Surrogate-model predictions

{"compound": "α-quartz GeO2", "space_group": "P3121", "system": "Be_Ge-In_Ge complex", "method": "ML-HSE06", "remark": "shallow levels aren't counted", "0/-1 ionization level above the VBM [eV]": 1.85}
{"compound": "Hf0.5Zr0.5O2 in hafnia's polar orthorhombic form, with Hf and Zr in alternate (001) planes", "system": "B on Hf's site next to Be on Zr's site", "method": "estimated HSE06", "remark": "shallow levels aren't counted", "-3/-5 level, VBM-referenced [eV]": 5.5}
{"compound": "monoclinic HfO2", "system": "complex of Fe replacing a Hf atom and a Se_O substitution", "method": "ML-estimated HSE06", "remark": "shallow levels aren't counted", "thermodynamic charge transition level (+4/+3) from the valence band [eV]": 0.92}
{"compound": "hexagonal GaN", "system": "interstitial Cl atom immediately neighbouring O at an interstitial site", "method": "ML-estimated HSE06", "remark": "shallow levels aren't counted", "transition level above valence band (+1/-1) [eV]": 2.12}
{"compound": "alpha-quartz SiO2", "space_group": "P3221", "system": "Ge on Si's site next to Zn on Si's site", "method": "ML-predicted HSE06", "remark": "shallow levels aren't counted", "0/-1 charge-state transition energy above the VBM [eV]": 1.86}
{"compound": "InGaZnO4", "space_group": "P2/m", "system": "substitutional Ba on the Ga site with Sr at a site normally held by Zn as its nearest neighbour, an ordered alloy", "method": "surrogate HSE06", "remark": "shallow levels aren't counted", "transition level above valence band (+1/0) [eV]": 0.9}
{"compound": "alpha-Al2O3", "space_group": "R-3c", "system": "Cu at a site normally held by Al next to K at a site normally held by Al", "method": "estimated HSE06", "remark": "shallow levels aren't counted", "energy of the 0/-1 transition above the valence band top [eV]": 1.72}
{"compound": "bixbyite Y2O3", "system": "B on Y's site next to La on Y's site", "method": "estimated HSE06", "remark": "shallow levels aren't counted", "E(-1/-2) − E_VBM [eV]": 5.24}